Surrogate-model predictions

Q: What does ML-predicted hybrid DFT (HSE06) give for a molybdenum substitutional on aluminum next to an interstitial lithium atom in aluminum nitride (AlN)?
A: The binding energy Eb (Mo_Al⁰ + Li_i⁺¹ ⇌ (Mo_Al–Li_i)⁺¹, energy cost of separating the pair) is 0.39 eV.

Q: What does estimated hybrid DFT (HSE06) give for an aluminum substitutional on indium next to an interstitial lithium atom in bixbyite indium(III) oxide?
A: The binding energy Eb (Al_In⁰ + Li_i⁺¹ ⇌ (Al_In–Li_i)⁺¹, energy cost of separating the pair) is 0.2 eV.

Q: What does ML-predicted hybrid DFT (HSE06) give for a tantalum substitutional on lanthanum next to an interstitial beryllium atom in hexagonal lanthana (space group P-3m1)?
A: The binding energy Eb (Ta_La⁺² + Be_i⁺² ⇌ (Ta_La–Be_i)⁺⁴, energy cost of separating the pair) is 0.11 eV.

Task: estimate the ML-predicted hybrid DFT (HSE06) result for Fe on Ga's site next to P on O's site in beta-Ga2O3 (space group C2/m).
Answer: binding energy Eb (Fe_Ga⁰ + P_O⁺⁴ ⇌ (Fe_Ga–P_O)⁺⁴, energy cost of separating the pair) 0.74 eV

Task: estimate the ML-predicted hybrid DFT (HSE06) result for interstitial Mn next to interstitial N in monoclinic HfO2 (space group P21/c).
Answer: binding energy Eb (Mn_i⁺² + N_i⁺² ⇌ (Mn_i–N_i)⁺⁴, energy cost of separating the pair) -0.08 eV

Task: estimate the ML-estimated hybrid DFT (HSE06) result for an aluminum substitutional on silicon next to an indium substitutional on silicon in beta-silicon nitride.
Answer: binding energy Eb (Al_Si⁰ + In_Si⁰ ⇌ (Al_Si–In_Si)⁰, energy cost of separating the pair) 0.37 eV

Task: estimate the ML-estimated hybrid DFT (HSE06) result for a phosphorus substitutional on zirconium next to an interstitial sodium atom in monoclinic zirconium dioxide (space group P21/c).
Answer: binding energy Eb (P_Zr⁺¹ + Na_i⁺¹ ⇌ (P_Zr–Na_i)⁺², energy cost of separating the pair) 0.48 eV

Task: estimate the ML-hybrid DFT (HSE06) result for F on O's site next to Nb on Si's site in alpha-quartz SiO2 (space group P3221).
Answer: binding energy Eb (neutral defects, energy cost of separating the pair) 2.3 eV

Task: estimate the ML-hybrid DFT (HSE06) result for a strontium substitutional on aluminum next to a tungsten substitutional on aluminum in θ-aluminum oxide.
Answer: binding energy Eb (Sr_Al⁻¹ + W_Al⁺³ ⇌ (Sr_Al–W_Al)⁺², energy cost of separating the pair) 1.62 eV

Q: What does ML-estimated hybrid DFT (HSE06) give for tellurium at a substitutional site next to an interstitial copper atom in silicon (Si)?
A: The binding energy Eb (neutral defects, energy cost of separating the pair) is 0.61 eV.

Task: estimate the ML-predicted hybrid DFT (HSE06) result for a niobium substitutional on gallium next to a tin substitutional on gallium in gallium(III) nitride (GaN).
Answer: binding energy Eb (Nb_Ga⁺² + Sn_Ga⁺¹ ⇌ (Nb_Ga–Sn_Ga)⁺³, energy cost of separating the pair) -0.86 eV

Task: estimate the surrogate hybrid DFT (HSE06) result for Ga on Si's site next to Se on C's site in 4H-SiC (space group P63mc).
Answer: binding energy Eb (Ga_Si⁻¹ + Se_C⁺² ⇌ (Ga_Si–Se_C)⁺¹, energy cost of separating the pair) 1.38 eV

Q: What does surrogate hybrid DFT (HSE06) give for a vacancy of F next to interstitial Cu in CaF2 (space group Fm-3m)?
A: The binding energy Eb (Vac_F⁻¹ + Cu_i⁻¹ ⇌ (Vac_F–Cu_i)⁻², energy cost of separating the pair) is 0.33 eV.

Task: estimate the surrogate hybrid DFT (HSE06) result for Bi on C's site next to interstitial F in C (space group Fd-3m).
Answer: binding energy Eb (Bi_C⁰ + F_i⁻¹ ⇌ (Bi_C–F_i)⁻¹, energy cost of separating the pair) 0.8 eV

Q: What does estimated hybrid DFT (HSE06) give for F on S's site next to interstitial Li in 2H-MoS2 (space group P63/mmc)?
A: The binding energy Eb (neutral defects, energy cost of separating the pair) is 0.79 eV.

Task: estimate the surrogate hybrid DFT (HSE06) result for S on As's site next to interstitial Cr in zinc-blende GaAs (space group F-43m).
Answer: binding energy Eb (neutral defects, energy cost of separating the pair) 0.35 eV

Task: estimate the ML-hybrid DFT (HSE06) result for Al on Ga's site next to K on Ga's site in zinc-blende GaSb (space group F-43m).
Answer: binding energy Eb (Al_Ga⁰ + K_Ga⁻² ⇌ (Al_Ga–K_Ga)⁻², energy cost of separating the pair) 0.06 eV

Task: estimate the estimated hybrid DFT (HSE06) result for an aluminum substitutional on zirconium next to an interstitial cobalt atom in ordered Hf0.5Zr0.5O2 (space group Pc) (ordered alloy structure).
Answer: binding energy Eb (Al_Zr⁰ + Co_i⁺⁴ ⇌ (Al_Zr–Co_i)⁺⁴, energy cost of separating the pair) 1.33 eV

Q: What does ML-estimated hybrid DFT (HSE06) give for In on Zn's site next to interstitial C in zinc-blende ZnSe (space group F-43m)?
A: The binding energy Eb (In_Zn⁺¹ + C_i⁰ ⇌ (In_Zn–C_i)⁺¹, energy cost of separating the pair) is 0.21 eV.

Task: estimate the ML-predicted hybrid DFT (HSE06) result for a silicon substitutional on selenium next to a zirconium substitutional on tungsten in 2H-tungsten diselenide.
Answer: binding energy Eb (Fermi level at the conduction band minimum, energy cost of separating the pair) -1.29 eV

Q: What does ML-estimated hybrid DFT (HSE06) give for N on P's site next to Si on In's site in zinc-blende InP (space group F-43m)?
A: The binding energy Eb (Fermi level at the valence band maximum, energy cost of separating the pair) is -0.09 eV.

Q: What does ML-predicted hybrid DFT (HSE06) give for a calcium substitutional on gallium next to an interstitial oxygen atom in gallium(III) phosphide (GaP)?
A: The binding energy Eb (Ca_Ga⁻¹ + O_i⁰ ⇌ (Ca_Ga–O_i)⁻¹, energy cost of separating the pair) is 0.28 eV.

Q: What does surrogate hybrid DFT (HSE06) give for a potassium substitutional on indium next to a gallium vacancy defect in IGZO (InGaZnO4) (space group P2/m) (ordered alloy structure)?
A: The binding energy Eb (K_In⁺¹ + Vac_Ga⁰ ⇌ (K_In–Vac_Ga)⁺¹, energy cost of separating the pair) is 2.12 eV.

Q: What does surrogate hybrid DFT (HSE06) give for a magnesium substitutional on silicon next to a nitrogen substitutional on oxygen in hafnium orthosilicate (HfSiO4) (space group I41/amd)?
A: The binding energy Eb (Fermi level at the conduction band minimum, energy cost of separating the pair) is -1.54 eV.